Formula & Method & Remark & Density [g cm⁻³] \\
\hline
La30.8Al7.3Ca2.4O59.5 glass & ML-r²SCAN+rVV10 & a learned potential made the glass & 5.7 \\
Zr15.4La12.7Hf10.4O43N18.4 glass & ML-r²SCAN+rVV10 & a learned potential made the glass & 6.8 \\
Hf17.6Zr7.5Y5.4Al5.4O59.6N4.5 glass & ML-r²SCAN+rVV10 & a learned potential made the glass & 7.3 \\
Ta20.6Al6.7Lu4.4O68.3 glass & ML-r²SCAN+rVV10 & a learned potential made the glass & 7.2 \\